According to ML-HSE06+SOC, Al0.5625Ga0.4375Sb/Al0.25Ga0.75Sb on CdSe0.6875Te0.3125(110) (remark: this method failed a lab check) has a VBO (first layer − the second layer) of -0.16 eV.

At the ML-HSE06+SOC level, the Hg0.6875Cd0.0625Mg0.25S0.6875Te0.3125/In0.25Al0.75Sb heterojunction on GaSb(001) (remark: this method failed a lab check) shows a VBO (first layer − the second layer) of -0.78 eV.

According to ML-HSE06+SOC, Ga0.375Al0.625P0.9375Sb0.0625/In0.5625Ga0.4375As on AlAs0.625P0.375(001) (remark: this method failed a lab check) has a VBO (first layer − the second layer) of -0.78 eV.

According to ML-HSE06+SOC, the Al0.25Ga0.75N/In0.0625Al0.9375N heterojunction on GaN(10−10) (remark: this method failed a lab check) has a VBO (first layer − the second layer) of 0.39 eV.